Estimated by a model fitted to DFT

wurtzite AlN, Zr on Al's site next to interstitial Co by ML-HSE06 (remark: shallow levels aren't counted) => 0/-1 charge-state transition energy above the VBM 5.04 eV